Learned estimates of DFT results for materials that may not exist (not simulated directly).

melt-quenched amorphous Al–Ti–Mg–O (27.1 at.% Al, 7.9 at.% Ti, 4.3 at.% Mg and 60.7 at.% O) was studied in ML-r2SCAN+rVV10 (remark: a learned potential made the glass), where its density equals 3.31 g/cm³.